According to ML-DFT (r2SCAN), trigonal germanium carbide (GeC) [P3m1, trigonal] (T/K = 300) has a thermal diffusivity due to phonons of 86 mm²/s.